{"compound": "CsLaZnSe3", "space_group": "Cmcm", "method": "ML-r2SCAN+rVV10", "inverse volume compressibility [GPa]": 23}
{"compound": "C10H10Li2O8Se2", "space_group": "P-1", "method": "ML-r2SCAN+rVV10", "inverse volume compressibility [GPa]": 16}
{"compound": "AuIn3", "space_group": "P42/mnm", "method": "ML-r²SCAN", "inverse volume compressibility [GPa]": 59}
{"compound": "Ba2Ni3ZnAs4", "space_group": "P-4m2", "method": "ML-r²SCAN", "inverse volume compressibility [GPa]": 79}
{"compound": "Al3Fe3GeO", "space_group": "P6/mmm", "method": "ML-r²SCAN", "inverse volume compressibility [GPa]": 135}
{"compound": "CuTaTe3", "space_group": "P2/m", "method": "ML-r²SCAN", "inverse volume compressibility [GPa]": 30}
{"compound": "Ba3Ta2O6", "space_group": "P-1", "method": "ML-r2SCAN+U", "inverse volume compressibility [GPa]": 94}
{"compound": "AgRuO3", "space_group": "R-3", "method": "ML-r²SCAN", "inverse volume compressibility [GPa]": 100}